README: all listed values are machine-learned estimates of what the stated method would give and should not be cited as calculations or measurements. Some random noise has been added.

If ML-r2SCAN is used for Ge at a site normally held by Si where CoSi2 meets Si(110) (remark: an idealized interface), the resulting best-site segregation energy (interface minus semiconductor interior) is -0.15 eV.
For an interface between NiSi and SiGe(110) containing Zn at an interstitial site (remark: an idealized interface), we find the ML-r2SCAN dopant segregation energy (positive if the dopant prefers the semiconductor interior to every interface site) to be -1.87 eV.
For a system consisting of the Sc3Si5 (AlB2 type with ordered vacancies)/SiGe(001) interface with Mg on a host lattice site (remark: an idealized interface), the ML-r2SCAN segregation energy is about -1.9 eV.
With exchange and correlation described by ML-r2SCAN, the segregation energy (dopant energy at the best interface site minus that inside the semiconductor) for substitutional Be on the Ge site at the interface of Ge(001) with an overlayer of amorphous SiO2 (remark: an idealized interface; a learned potential made the glass) is about -2.6 eV.
Density functional theory with ML-r2SCAN puts the segregation energy for an interstitial Na atom at an interface site in the TiCu2Al (relaxed from COD 1541231)/Si(110) stack (remark: an idealized interface) at -1.94 eV.
Evaluating the interfacial segregation energy for one Pd atom in an interstitial position at the plane of contact between NbCo2Ga and Si(001) (remark: an idealized interface) with ML-r2SCAN gives -1.32 eV.
Based on ML-r2SCAN, the dopant segregation energy (best interface site relative to the semiconductor interior, negative if the interface is preferred) for the Ga/SiGe(001) heterointerface hosting substitutional Zn (remark: an idealized interface) is estimated at -0.41 eV.
The ML-r2SCAN data give the best-site segregation energy for a single Ru interstitial located at the Ge(001)/NiAs2 boundary (remark: an idealized interface) as -2.3 eV.
If you need the interface segregation energy (referenced to the dopant inside the semiconductor, negative if the best interface site attracts it) for Sn on a host lattice site at the PdGa/Si(111) interface (remark: an idealized interface), ML-r2SCAN gives -0.4 eV.
Here the segregation energy (minimum dopant energy over interface sites minus its energy within the semiconductor) for Bi on a host lattice site at the interface of Ge(111) with an overlayer of Ni3Ge (remark: an idealized interface) is given by ML-r2SCAN as -1.3 eV.
For N at an interstitial site sitting between the Pt3Ga film and the Si(001) surface (remark: an idealized interface), ML-r2SCAN gives the segregation energy (energy change on moving the dopant from inside the semiconductor to its most stable interface site) as -1.11 eV.
The entry for Te occupying one Si site at the boundary between Si(111) and a film of V3Sn (remark: an idealized interface) records the ML-r2SCAN segregation energy per atom (most stable interface position minus a position inside the semiconductor) as about -1.1 eV.
